Machine-learning estimates, not calculations

Formula  Method  Remark  Ideal work of separation [J m⁻²]
ruthenium diboride (001) (Pmmn)/YGe(001) (Cmcm)  estimated r2SCAN+rVV10  -  2.87
copper(110) (Fm-3m)/scandium oxysulfide (0001) (P63/mmc)  estimated r2SCAN+rVV10  this method failed a lab check: work of separation  0.93